{"formula": "Sr₂Pd₂Ge", "sg": "C2/c", "xc": "ML-r2SCAN", "bulk modulus [GPa]": 59}
{"formula": "TiGeVO₆", "sg": "P-1", "xc": "ML-r2SCAN+U", "remark": "without LO-TO splitting", "highest zone-center phonon [cm⁻¹]": 816}
{"formula": "Ru4AlGe3", "sg": "Pmmm", "xc": "ML-r2SCAN", "bulk modulus [GPa]": 233}
{"formula": "Sr₃Fe₂In₃", "sg": "Cmcm", "xc": "ML-r2SCAN", "plasma frequency [eV]": 2.00}
{"formula": "trizinc bis(orthophosphate)", "sg": "P2₁/c", "case": "(10-2) slab, from the bulk band edges", "xc": "ML-HSE06", "ionization energy [eV]": 8.76}
{"formula": "La₄Si₂Sb", "sg": "I-42d", "xc": "ML-r2SCAN", "mean linear thermal expansion at 300 K [ppm/K]": 11.5}
{"formula": "Ba₄LaSbO₈", "sg": "Cmmm", "xc": "ML-r2SCAN", "hole mass [m_e]": 2.87}
{"formula": "NaNbSe₃", "sg": "Cm", "xc": "ML-r2SCAN+rVV10", "formation energy [eV per atom]": -1.02}
{"formula": "Pb(111) on Al2SiO5(101) (andalusite structure)", "xc": "ML-r2SCAN+rVV10 with HSE06 band edges", "electron barrier [eV]": 2.49}
{"formula": "Mn₄Fe₄Cu₃NiS₁₂", "sg": "Cm", "xc": "ML-r2SCAN+rVV10", "formation energy [eV per atom]": -0.67}
{"formula": "Ce₂Zr₃C₄O", "sg": "R-3m", "xc": "ML-r2SCAN", "bulk modulus [GPa]": 171}
{"formula": "SrLaF4Sn2", "sg": "P-3m1", "xc": "ML-r2SCAN", "predicted band gap [eV]": 0.00}